Estimated by a model fitted to DFT

When CoSi(110) on a Re(10-10) substrate is calculated with ML-estimated r2SCAN+rVV10, the work of separation is 4.36 J m-2.

We ran ML-estimated r2SCAN+rVV10 on MgF2(110) on a MgCO3(10-14) substrate and found that its work of separation is 0.52 J m-2.

When Ga3PO7(11-20) on a BeO(11-20) substrate is calculated with ML-estimated r2SCAN+rVV10, the work of separation is 1.73 J m-2.

When TiSe2(0001) on an AgYTe2(100) substrate is calculated with ML-estimated r2SCAN+rVV10 (remark: this method failed a lab check: work of separation), the work of separation is 0.19 J m-2.

When Sr2Ru3O10(10-1) on a BaNbO3(100) substrate is calculated with ML-estimated r2SCAN+rVV10, the work of separation is 3.48 J m-2.

When LaRu2(110) on a PdS2(001) substrate is calculated with ML-estimated r2SCAN+rVV10 (remark: this method failed a lab check: work of separation), the work of separation is 1.96 J m-2.

When a film of RuAl(110) on MgF2(110) is calculated with ML-estimated r2SCAN+rVV10 (remark: this method failed a lab check: a work of adhesion's change between two substrates), the work of separation is 0.62 J m-2.

When a film of Cu(001) on Ca-terminated CaSnO3(010) is calculated with ML-estimated r2SCAN+rVV10 (remark: this method failed a lab check: a work of adhesion's change between two substrates), the work of separation is 1.11 J m-2.

When Nb(110) on TiSi(001) (FeB structure) is calculated with ML-estimated r2SCAN+rVV10 (remark: this method has passed no lab check, and failed one on pairs that react), the work of separation is 3.69 J m-2.

We ran ML-estimated r2SCAN+rVV10 on YGe3(010) on a Ta2Ni(211) substrate and found that its work of separation is 4.14 J m-2.

We ran ML-estimated r2SCAN+rVV10 on R-3m LiPb(11-20) on Fm-3m HfO2(110) (remark: this method failed a lab check: work of separation) and found that its work of separation is 1.6 J m-2.

When Pt2Ge(10-10) on a RuO2(100) substrate is calculated with ML-estimated r2SCAN+rVV10, the work of separation is 1.58 J m-2.

When PtSe2(0001) on a hexagonal ZnS(0001)B substrate is calculated with ML-estimated r2SCAN+rVV10 (remark: this method failed a lab check: work of separation), the work of separation is 0.31 J m-2.

When Os(0001) on a Th2N2Te(103) substrate is calculated with ML-estimated r2SCAN+rVV10 (remark: this method failed a lab check: work of separation), the work of separation is 2.08 J m-2.

We ran ML-estimated r2SCAN+rVV10 on Cu2GeTe3(010) on an Y2BiO2(103) substrate and found that its work of separation is 0.69 J m-2.

When a film of Ce(111) on Mo2C(111) is calculated with ML-estimated r2SCAN+rVV10 (remark: this method has passed no lab check, and failed one on pairs that react), the work of separation is 3.62 J m-2.

We ran ML-estimated r2SCAN+rVV10 on Sc2C(0001) on a LuNbO4(010) substrate (remark: this method failed a lab check: work of separation) and found that its work of separation is 1.77 J m-2.

We ran ML-estimated r2SCAN+rVV10 on YB6(110) on a VN(100) substrate and found that its work of separation is 2.32 J m-2.

When a film of Zn(0001) on Sr-terminated SrZrO3(101) is calculated with ML-estimated r2SCAN+rVV10 (remark: this method failed a lab check: a work of adhesion's change between two substrates), the work of separation is 0.89 J m-2.

We ran ML-estimated r2SCAN+rVV10 on HfB2(0001) on a rhombohedral LaAlO3(10-11) substrate (remark: this method failed a lab check: work of separation) and found that its work of separation is 1.95 J m-2.

When TiSi(001) on a Ta2O5(110) substrate is calculated with ML-estimated r2SCAN+rVV10 (remark: this method failed a lab check: work of separation), the work of separation is 1.54 J m-2.

When Fm-3m NdSb(100) on Fm-3m Al(110) is calculated with ML-estimated r2SCAN+rVV10, the work of separation is 1.09 J m-2.

When TmTl(100) on a Bi2Te3(0001) substrate is calculated with ML-estimated r2SCAN+rVV10 (remark: this method failed a lab check: work of separation), the work of separation is 2.15 J m-2.

When HfN(100) on a P(010) substrate is calculated with ML-estimated r2SCAN+rVV10 (remark: this method failed a lab check: work of separation), the work of separation is 1.46 J m-2.

When CrO2(110) on a TiAl(001) substrate is calculated with ML-estimated r2SCAN+rVV10, the work of separation is 5.37 J m-2.

When Fmmm Cs2P3(001) on R-3c GaF3(01-12) is calculated with ML-estimated r2SCAN+rVV10, the work of separation is 0.64 J m-2.

When Nb(110) on a ScN(100) substrate is calculated with ML-estimated r2SCAN+rVV10 (remark: this method failed a lab check: work of separation), the work of separation is 2.11 J m-2.

We ran ML-estimated r2SCAN+rVV10 on Cs2S(100) on an YTaO4(001) substrate and found that its work of separation is 0.4 J m-2.

When Zr2Se(010) on a Te(10-10) substrate is calculated with ML-estimated r2SCAN+rVV10 (remark: this method failed a lab check: work of separation), the work of separation is 2.43 J m-2.

We ran ML-estimated r2SCAN+rVV10 on Fm-3m Rh(110) on Cmc21 Bi2SiO5(100) (remark: this method failed a lab check: work of separation) and found that its work of separation is 2.17 J m-2.

When a film of Pd(111) on NiGe(011) is calculated with ML-estimated r2SCAN+rVV10 (remark: this method has passed no lab check, and failed one on pairs that react), the work of separation is 3.36 J m-2.

When hexagonal Co(0001) on an YZn(110) substrate is calculated with ML-estimated r2SCAN+rVV10, the work of separation is 3.34 J m-2.